Task: estimate the ML-r2SCAN+rVV10 result for P-3m1 MgBr2(0001) on Fm-3m CsF(110) (remark: this method failed a lab check).
Answer: work of separation 0.15 J m⁻²

Task: estimate the ML-r2SCAN result for P4Pd4Ti2Zr (Pm, #6).
Answer: compression modulus 155 GPa

Q: What does ML-r2SCAN give for RhIrZnLa (F-43m)?
A: The ΔEf is -0.47 eV/atom.

Task: estimate the ML-r2SCAN+rVV10 with HSE06 band edges result for the RuAl(110)/SrMoO4(001) interface (remark: this method failed a lab check).
Answer: ΦBn 0.87 eV

Q: What does ML-r2SCAN give for SnZn2 (Fm-3m, #225)?
A: The mean linear CTE at 300 K is 21.1 ppm/°C.

Q: What does ML-r2SCAN+rVV10 with HSE06 band edges give for the ZrTe3(001)/In2O3(110) interface (remark: this method failed a lab check)?
A: The ΦBn is 0.89 eV.

Task: estimate the ML model of the study of adsorption in HSE06 (starting from r2SCAN's structures) result for the (10-13) surface plane of CaMg6Zn3 (P63mc, #186).
Answer: E_ads of CO (HSE06) -0.79 eV

Q: What does ML-r2SCAN give for the amorphous ZrO2/largely disordered LuHf interface, with 4.5 O/nm² at the interface (remark: a learned potential made the glass)?
A: The unrelaxed W_sep is 4.91 J m⁻².

Task: estimate the ML-r2SCAN+rVV10 result for the (110) surface plane of In5LiNa2S13 (F-43m, #216).
Answer: ionisation energy 5.23 eV

Q: What does ML-HSE06 give for the (010) surface plane of orthorhombic perovskite GaO3Sm (from the bulk band edges) (remark: 4f levels left out)?
A: The ionisation energy is 7.15 eV.

Q: What does ML-r2SCAN give for a-Te-Se-As-Sb (23 at.% Se, 19 at.% As and 10 at.% Sb, balance Te) (remark: a learned potential made the glass)?
A: The ε(0) is 27.2.

Task: estimate the ML-r2SCAN result for a neutral missing tellurium atom in SeSnTe2 (P63/mmc, #194) (Te-rich regime).
Answer: formation enthalpy 0.48 eV

Q: What does ML-r2SCAN+rVV10 give for Bi2CsO6Ta (P-1, #2)?
A: The G-modulus is 19.4 GPa.

Q: What does ML-r2SCAN+rVV10 give for the TmAu(110)/TiO2(100) (P42/mnm) interface (remark: this method failed a lab check)?
A: The work of separation is 2.19 J m⁻².

Task: estimate the ML-r2SCAN result for Cs3Ni2O6Pa (P-3m1, #164).
Answer: average electron effective mass 10.4 mₑ

Task: estimate the ML-r2SCAN result for the (021) surface plane of B2NbTh2 (Cmmm, #65).
Answer: workfunction 3.00 eV